Estimated by a model fitted to DFT

Nb5Se4(110) grown on MnPd(110) by ML-predicted r²SCAN+rVV10 → W_sep 1.77 J/m^2
CuAl(10-1) grown on Ti2AlC(0001) by ML-predicted r²SCAN+rVV10 → W_sep 3.74 J/m^2
β-W(100) grown on LaGa2(0001) by ML-predicted r²SCAN+rVV10 → W_sep 3.96 J/m^2
I4/mcm Hf2Si(101) on C2/m CuAl(10-1) by ML-predicted r²SCAN+rVV10 → W_sep 3.44 J/m^2
Ba(110) on top of VC(001) (rock salt type) by ML-predicted r²SCAN+rVV10 (remark: this method has passed no lab check, and failed one on pairs that react) → W_sep 1.61 J/m^2
P4/mmm Sr2Nb5O9(001) on P4/mmm BaNb7O9(001) by ML-predicted r²SCAN+rVV10 → W_sep 2.56 J/m^2
Ni(111) on YTaO4(010) (M′-fergusonite structure) by ML-predicted r²SCAN+rVV10 (remark: this method failed a lab check: a work of adhesion's change between two substrates) → W_sep 1.04 J/m^2
Co2MnSi(111) grown on CuInS2(101) by ML-predicted r²SCAN+rVV10 (remark: this method failed a lab check: work of separation) → W_sep 2.35 J/m^2
LaN(100) grown on BaO2(001) by ML-predicted r²SCAN+rVV10 → W_sep 1.57 J/m^2
P21/c Pd7Se2(001) on Fm-3m RbBr(100) by ML-predicted r²SCAN+rVV10 (remark: this method failed a lab check: work of separation) → W_sep 0.42 J/m^2
LaPb3(111) grown on TaN(10-10) (P-6m2) by ML-predicted r²SCAN+rVV10 → W_sep 1.2 J/m^2
P4/mmm MnIr(101) on P6/mmm YCu5(11-21) by ML-predicted r²SCAN+rVV10 → W_sep 3.38 J/m^2
I41/amd Mo2N(100) on P63/mmc Ru(10-10) by ML-predicted r²SCAN+rVV10 → W_sep 4.52 J/m^2
CaSe(100) grown on CdSnAs2(100) by ML-predicted r²SCAN+rVV10 → W_sep 0.33 J/m^2
NbGe2(10-10) grown on Rb2SnCl6(100) by ML-predicted r²SCAN+rVV10 (remark: this method failed a lab check: work of separation) → W_sep 0.45 J/m^2
ZrPtGe(100) grown on Ti5Si3(10-11) by ML-predicted r²SCAN+rVV10 → W_sep 3.38 J/m^2
Bi4Te3(10-14) grown on cubic C(111) by ML-predicted r²SCAN+rVV10 → W_sep 2.22 J/m^2
Ti(0001) grown on Sc3InN(110) by ML-predicted r²SCAN+rVV10 → W_sep 2.45 J/m^2
Si2N2O(100) grown on cubic HfO2(110) by ML-predicted r²SCAN+rVV10 → W_sep 1.24 J/m^2
Zr2Ni(101) grown on Ir3Si(001) by ML-predicted r²SCAN+rVV10 → W_sep 5.45 J/m^2
P6/mmm TaB2(0001) on I4/mcm Zr2Ni(110) by ML-predicted r²SCAN+rVV10 → W_sep 6.13 J/m^2
P213 CoSi(100) on P21/m ZrTe3(001) by ML-predicted r²SCAN+rVV10 → W_sep 1.13 J/m^2
NdHg(111) grown on CoSi2(110) by ML-predicted r²SCAN+rVV10 → W_sep 2.67 J/m^2
LaMg(100) grown on RbTbSe2(10-14) by ML-predicted r²SCAN+rVV10 (remark: this method failed a lab check: work of separation) → W_sep 0.99 J/m^2
Cr(110) on top of PtSi(111) (MnP type) by ML-predicted r²SCAN+rVV10 (remark: this method has passed no lab check, and failed one on pairs that react) → W_sep 3.43 J/m^2
NbTe4(111) grown on Lu(0001) by ML-predicted r²SCAN+rVV10 → W_sep 2.61 J/m^2
R3m NiS(11-20) on Cmcm CrB(021) by ML-predicted r²SCAN+rVV10 → W_sep 3.94 J/m^2
Au(001) on top of MoN(10−10) (δ-MoN type) by ML-predicted r²SCAN+rVV10 (remark: this method has passed no lab check, and failed one on pairs that react) → W_sep 1.81 J/m^2
Pm-3m TbZn(110) on F-43m NbFeSb(110) by ML-predicted r²SCAN+rVV10 (remark: this method failed a lab check: work of separation) → W_sep 2.72 J/m^2
TiH2(112) grown on BaS(100) by ML-predicted r²SCAN+rVV10 (remark: this method failed a lab check: work of separation) → W_sep 1.23 J/m^2
bcc W(100) grown on Nb2B3(010) by ML-predicted r²SCAN+rVV10 → W_sep 7.64 J/m^2
TaSb2(10-1) grown on Nb3Si2(110) by ML-predicted r²SCAN+rVV10 → W_sep 3.16 J/m^2